Estimated by a model fitted to DFT

estimated HSE06 run on monoclinic ZrO2 in P21/c, F_O-In_Zr complex finished: binding energy (positive if they attract) (between neutral defects) = 4.96 eV
ML-estimated HSE06 run on α-Al2O3, single Hf atom replacing Al paired with an extra Na atom between lattice sites at nearest-neighbour distance finished: complex binding energy, Hf_Al(-2) + Na_i(+1) → Hf_Al–Na_i(-1) = 2.05 eV
ML-predicted HSE06 run on 4H-SiC in P63mc, Be substituting for C next to a Cr_i interstitial finished: binding energy (positive if they attract) (between neutral defects) = 4.54 eV
ML-estimated r2SCAN run on HfO2, W interstitial in the +4 charge state, monoclinic finished: migration energy = 2.56 eV